## Tl3ScPu2Te6 (space group C2/m, #12), (131) surface, from the bulk band edges
ML-r2SCAN+rVV10 results
IP: 4.36 eV

## BaAg2OsPbSe6 (space group P-1, #2), (1-20) surface, from the bulk band edges
ML-DFT (r2SCAN) results
IP: 4.81 eV

## AlBTe3 (space group R-3c, #167), (10-14) surface, from the bulk band edges
ML-hybrid DFT (HSE06) results
IP: 5.49 eV

## titanium orthosilicate (space group Cmcm, #63), (001) surface, from the bulk band edges
ML-hybrid DFT (HSE06) results
IP: 7.84 eV